Properties predicted by machine learning for possibly hypothetical materials:

When a (010)-oriented surface of monoclinic Rb8HfMo6O24 (rubidium hafnium molybdenum oxide) in C2/m is calculated with ML-r2SCAN, the height of occupied surface states above the valence-band maximum (VBM) is 0.287 eV.